| compound | symmetry | case | functional | remark | donor level (0/+1) above E_v [eV] |
|---|---|---|---|---|---|
| orthorhombic Cs2Te3 | Cmc21, no. 36 | N_Te defect | ML-DD-RSH-CAM | further charges may be stable | 0.58 |